Learned estimates of DFT results for known or invented materials

Calculations on a Cu(100) (Fm-3m) contact to TiNiSn(110) (F-43m), fit 2 with ML-r2SCAN+rVV10 with HSE06 band edges (remark: this method failed a lab check) yield a p-SBH of 0.47 eV.
With ML-r2SCAN+rVV10 with HSE06 band edges, we obtain for a Ti(10-10) (P6_3/mmc) contact to CuNbO3(110) (C2/m) (remark: this method failed a lab check) a p-SBH of 1.85 eV.
Calculations on a MgPd(110) (Pm-3m) contact to ScAuSn(110) (F-43m) with ML-r2SCAN+rVV10 with HSE06 band edges (remark: this method failed a lab check) yield a p-SBH of -0.09 eV.
With ML-r2SCAN+rVV10 with HSE06 band edges, we obtain for an Au(111) (Fm-3m) contact to Ca5P3O12F(0001) (P6_3/m) (remark: this method failed a lab check) a p-SBH of 3.03 eV.
With ML-r2SCAN+rVV10 with HSE06 band edges, we obtain for a NbAs(001) (I4_1md) contact to ZnSe(110) (F-43m) (remark: this method failed a lab check) a p-SBH of 1.60 eV.
With ML-r2SCAN+rVV10 with HSE06 band edges, we obtain for a Rh(110) (Fm-3m) contact to ScPtSb(110) (F-43m) (remark: this method failed a lab check) a p-SBH of -0.13 eV.
With ML-r2SCAN+rVV10 with HSE06 band edges, we obtain for a NiSi2(110) (Fm-3m) contact to YOF(0001) (R-3m) (remark: this method failed a lab check) a p-SBH of 3.75 eV.
With ML-r2SCAN+rVV10 with HSE06 band edges, we obtain for Fddd TiSi2(010) on P3121 BiPO4(0001) (remark: this method failed a lab check) a p-SBH of 3.48 eV.